crystal, symmetry, method, reflectance (λ = 550 nm) [%]
Mg3TiSn12, P4/mmm, ML-r2SCAN, 78.7